Values estimated by a neural network for materials that may not exist

La8PtI2 (space group C2/m) by ML-DFT (r2SCAN) -> 450 nm reflectance 52.9 %